Estimates, from a fitted model

For each compound: ML-estimated stiffness coefficient C12 [GPa]; ML-estimated average atomic volume [Å³]; ML-estimated highest phonon frequency ω_max [cm⁻¹]
Fe0.8Gd0.2 intermetallic | 78, 15.10, 302
Ag0.92Au0.08 intermetallic | 90, 17.02, 169
lutetium thallium oxide LuTlO2 | 68, 16.18, 493
Mo0.2Mn0.8 intermetallic | 71, 13.05, 300
Ni0.9Co0.1 intermetallic | 130, 10.92, 293
ordered Cs0.5K0.5Cl | 7.9, 34.9, 144
CaSnSeO6 | 110, 12.57, 722
TlHgBr3 (space group Pm-3m) | 15, 32.5, 177